# Learned estimates of DFT results for real and hypothetical materials (not simulated directly)

ML-r2SCAN run on Hf4AlN2 (Cmcm) finished: modulus of rigidity = 110 GPa
ML-r2SCAN run on Sc7Ti5Ga6Co4 (P6/mmm) finished: modulus of rigidity = 62 GPa